Surrogate-model predictions

Crystal & System & Method & Remark & Transition level above valence band (+1/0) [eV] \\
\hline
m-hafnium(IV) oxide & vacancy-arsenic pair (V$_\text{O}$–As$_\text{Hf}$) & surrogate HSE & shallow levels aren't counted & 3.83 \\